Surrogate-model predictions

[surrogate HSE06] polar orthorhombic HfO2, complex of Ag on the Hf site and F replacing an O atom: complex binding energy for total charge -1 = 1 eV
[ML-estimated r2SCAN] Al2O3 (C2/m), W interstitial in charge state +1, θ-phase: migration barrier = 0.77 eV
[ML-predicted HSE06] 4H-SiC (P63mc), Al substituting for C immediately neighbouring the Zn-on-C substitution (remark: shallow levels aren't counted): ε(+2/+1) − E_V = 0.28 eV